Output of a DFT surrogate (not first-principles results).

ML-GW (G0W0@r2SCAN) run on Y8MgCd3Se8S8 (P-1) finished: predicted VBM–CBM gap = 3.06 eV
ML-HSE run on Rb6BaBr8 (Fm-3m) finished: predicted VBM–CBM gap = 5.61 eV